Machine-learning estimates, not calculations

{"formula": "tetragonal VNi₃(112)/hexagonal Co(0001)", "xc": "ML-estimated r2SCAN+rVV10", "work of separation [J/m²]": 5.29}
{"formula": "Pm-3m ThTe(110) on I4/mmm Mn3Ga(001)", "xc": "ML-estimated r2SCAN+rVV10", "work of separation [J/m²]": 2.36}
{"formula": "Pm-3n Mo3Si(110) on F-43m InAs(110)", "xc": "ML-estimated r2SCAN+rVV10", "remark": "this method failed a lab check: work of separation", "work of separation [J/m²]": 3.05}
{"formula": "Os(0001)/NiSi₂(111) (fluorite type)", "xc": "ML-estimated r2SCAN+rVV10", "remark": "this method has passed no lab check, and failed one on pairs that react", "work of separation [J/m²]": 4.16}
{"formula": "hexagonal WC(101̄1)/tetragonal SnO₂(101)", "xc": "ML-estimated r2SCAN+rVV10", "remark": "this method failed a lab check: work of separation", "work of separation [J/m²]": 4.03}
{"formula": "Pd(111)/Ta-terminated TaN(0001) (ε-TaN structure)", "xc": "ML-estimated r2SCAN+rVV10", "remark": "this method has passed no lab check, and failed one on pairs that react", "work of separation [J/m²]": 5.67}
{"formula": "R-3m BaNiF6(11-20) on P63/mmc WSe2(0001)", "xc": "ML-estimated r2SCAN+rVV10", "work of separation [J/m²]": 0.36}
{"formula": "Al(111)/ZnO(101̄0) (wurtzite type)", "xc": "ML-estimated r2SCAN+rVV10", "remark": "this method failed a lab check: a work of adhesion's change between two substrates", "work of separation [J/m²]": 1.6}